Approximate values from a learned model for possibly hypothetical materials (not calculations)

ML-r²SCAN+rVV10 gives a Cu(100) contact to InSe monolayer an unrelaxed work of adhesion of 0.85 J/m^2.
ML-r²SCAN+rVV10 gives a graphite contact to MoS2 monolayer an unrelaxed work of adhesion of 0.34 J/m^2.
ML-r²SCAN+rVV10 gives a Ta(111) contact to WSi2N4 monolayer an unrelaxed work of adhesion of 0.53 J/m^2.
ML-r²SCAN+rVV10 predicts that an Ag(111) contact to Bi2Se3 monolayer has an unrelaxed work of adhesion of 0.78 J/m^2.